A fitted model's guesses (not simulated directly):

| formula | functional | remark | predicted Tauc band gap [eV] |
|---|---|---|---|
| amorphous B0.64Si0.36O0.61N0.71 | ML-r2SCAN with HSE06's shift | a learned potential made the glass; this method failed a lab check | 4.77 |
| amorphous As38Ge32Se30 | ML-r2SCAN with HSE06's shift | a learned potential made the glass; this method failed a lab check | 0.84 |